# A fitted model's guesses for possibly hypothetical materials (not calculations)

[ML-r2SCAN+rVV10 with HSE06 band edges] F-43m ZnS(100) grown on C2/m Al2O3(100): barrier height for holes going from the film to the substrate = 2.40 eV